Estimated by a model fitted to DFT

- 4H-SiC (space group P63mc), As on C's site next to Be on Si's site: ML-HSE06 binding energy (positive if they attract) (As_C(+1) + Be_Si(-2) → As_C–Be_Si(-1)) 1.93 eV
- alpha-Al2O3 (space group R-3c), Si on Al's site next to W on Al's site: estimated HSE06 binding energy (positive if they attract) (Si_Al(+1) + W_Al(0) → Si_Al–W_Al(+1)) 0.13 eV